Estimates, from a fitted model

For each compound: ML-estimated phonon thermal conductivity [W/(m K)]; ML-estimated characteristic Debye temperature [K]; ML-estimated volume per atom V₀ [Å³]
MgHfPt2Sb2 is 3.13 256 20
tetragonal AgAlMg2S4 (I-42m) is 2.50 311 22
Ru0.595Au0.255CoSb is 2.92 284 16.2
Ca0.094Yb0.846Fe4P12.07 is 8.2 633 13.8
Co2Cr0.76Ti0.24Al is 17.6 494 12.1
Au3FeTl3K3Se9 is 0.56 138 28
rhombohedral BiAlTe3 (R-3) is 0.79 165 32
MnNi2S4 is 7.2 346 16.0
Ca5In2Mg6 is 2.08 297 28
Cs3Na9Sb4 is 0.60 176 33
Hf6FeBi0.4Sb1.6 is 6.7 258 21
Al1.8In0.2Te5 is 1.29 184 32
La0.23Tb0.77In5Ru is 2.33 235 23
Ni4DyP2 is 4.83 428 13.0
Ag3MnP7 is 1.75 323 17.9